Task: estimate the ML-r2SCAN+rVV10 with HSE06 band edges result for Pd(001) on GaN(11−20) (wurtzite structure).
Answer: electron barrier 1.63 eV

Q: What does ML-r2SCAN+D3 give for a-Ge$_{13}$Si$_{14}$Te$_{60}$Se$_{13}$ (at.%) (remark: a learned potential made the glass)?
A: The estimated gap without tail states is 1.13 eV.

Task: estimate the ML-r2SCAN result for orthorhombic Co1 Fe1 Ni1 in Ama2, no. 40.
Answer: phonon-limited resistivity at 300 K 3.78 μΩ cm

Q: What does ML-r2SCAN on a learned potential's paths give for vacancy-mediated Cr self-diffusion in tetragonal Cr1 Ni5 P1 in P4/mmm, no. 123 (path: the easiest)?
A: The migration barrier is 2.05 eV.

Q: What does ML-r2SCAN+D3 give for a-Ga$_9$Si$_{19}$Sb$_5$S$_{67}$ (at.%) (remark: a learned potential made the glass)?
A: The formation energy is -0.47 eV/atom.

Q: What does ML-HSE06 + SOC give for In$_x$Ga$_{1-x}$P (x = 0.875)/In$_x$Ga$_{1-x}$P (x = 0.4375), (001) orientation, at the in-plane lattice constant of AlAs$_{0.5}$Sb$_{0.5}$ (remark: this method failed a lab check)?
A: The electron barrier from the first layer into the second is 0.18 eV.

Task: estimate the ML-DD-RSH-CAM result for $\mathrm{Mg_{Sc}}$ in orthorhombic Mg1 O4 Sc2 in Pnma, no. 62 (remark: further charges may be stable).
Answer: transition level above valence band (0/-1) 1.61 eV

Task: estimate the ML-r2SCAN result for a film of HfW$_2$ on diamond(110).
Answer: interface energy 3.76 J/m²